Estimates for ideal, clean interfaces

crystal & method & remark & work of separation [J/m²] \\
\hline
film of Pt₂Si(100) [I4/mmm] on BaZrO₃(100) [Pm3̄m] & ML-r2SCAN+rVV10 & this method failed a lab check: work of separation & 1.2 \\
I4/mcm Zr2Si(001) on P-6m2 WC(10-10) & ML-r2SCAN+rVV10 & - & 5.14 \\
I41md NbP(001) on P6/mmm NbB2(10-11) & ML-r2SCAN+rVV10 & - & 3.82 \\
film of TaN(112̄0) [P6̄2m] on Na(110) [Im3̄m] & ML-r2SCAN+rVV10 & - & 1.35 \\
Pm-3m Ti3InN(110) on Fd-3m Ge(100) & ML-r2SCAN+rVV10 & this method failed a lab check: work of separation & 4.12 \\
Fd-3m LaMg2(110) on Ia-3 Mg3P2(110) & ML-r2SCAN+rVV10 & this method failed a lab check: work of separation & 1.59 \\
film of ScRh₃(111) [Pm3̄m] on CuAl₂(211) [I4/mcm] & ML-r2SCAN+rVV10 & - & 4.14 \\
film of La₂BiO₂(101) [I4/mmm] on LaRh₂(100) [Fd3̄m] & ML-r2SCAN+rVV10 & - & 2.12 \\